| crystal | symmetry | system | theory | remark | result |
|---|---|---|---|---|---|
| a-Zr0.8Ti0.2O2/single-layer MoS2 gate stack | - | - | ML-r2SCAN with hybrid band edges | a learned potential made the glass; this method failed a lab check | CBO (insulator relative to the semiconductor) 1.48 eV |
| W8Sn7PtO32 | C2 | - | ML-r2SCAN+U | without LO-TO splitting | maximum zone-center phonon frequency (no LO-TO splitting) 940 cm-1 |
| tin (Sn) | I4_1/amd | dilute Zr solute | ML-r²SCAN | - | solution energy relative to the elemental solute 0.24 eV |
| a-SiC0.114N0.314 (ρ = 2.894 g/cm³) | - | - | ML-r2SCAN+rVV10 | a learned potential made the glass | formation energy -0.17 eV per atom |
| Al2Ge(013) surface | Immm | - | ML-r²SCAN | - | work function 4.22 eV |
| MgNbO4 | P-1 | (100) surface, from the bulk band edges | ML-HSE06 | - | VBM depth below vacuum 8.32 eV |
| CaSb2Te4 | I422 | - | ML-r²SCAN | - | estimated electronic band gap 0.63 eV |
| t-ZrO2(100) grown on cubic CdSe(100) | - | - | ML-r2SCAN+rVV10 with HSE06 band edges | - | valence band offset (film relative to the substrate) -2.38 eV |
| KPN2 | I-42d | oxygen dopant on a nitrogen site (O_N) | ML-r2SCAN with HSE06 band edges | further charges may be stable | E(+/0) - E_VBM 3.59 eV |
| a-Nb27Ba2.7O70.3 | - | - | ML-r²SCAN | a learned potential made the glass | εs 23.3 |
| a-Zn30.3P4.8Si4.3Ga3.9O56.7 | - | - | ML-r2SCAN+rVV10 | a learned potential made the glass | elastic modulus (E) 84 GPa |
| TaTiF7 | P-1 | - | ML-HSE06 | - | electronic dielectric constant 2.38 |